Surrogate-model predictions

monoclinic HfO2 (P21/c), Lu on Hf's site next to interstitial N; ML-HSE06; binding energy (positive if they attract) (Fermi level at mid-gap): -0.04 eV
3C-SiC (F-43m), In on C's site next to Sn on C's site; ML-estimated HSE06; binding energy (positive if they attract) (In_C(0) + Sn_C(0) → In_C–Sn_C(0)): 0.3 eV